P63/mmc TaS2(0001) on Im-3m W(110), fit 2 | ML-r2SCAN+rVV10 (remark: this method failed a lab check) | work of separation 2.5 J/m^2